Estimated by a model fitted to DFT

ML-estimated HSE06 gives a complex of Si on the Hf site and a Na atom at an interstitial site in polar orthorhombic HfO2 (remark: shallow levels aren't counted) a transition level for +1/-1 relative to the VBM of 4.87 eV.
estimated r2SCAN gives Bi on Ti moving with a neighbouring V_Ti in C54 TiSi2 a long-range migration barrier of 4.28 eV.
ML-predicted HSE06 predicts that a Li_i interstitial beside a P_O substitution in litharge-type SnO has a complex binding energy with E_F at the valence band's top of 0.49 eV.
surrogate HSE06 predicts that a complex of Hf replacing an Al atom and Y replacing an Al atom in θ-Al2O3 (remark: shallow levels aren't counted) has a +1/0 charge-state transition energy above the VBM of 5.42 eV.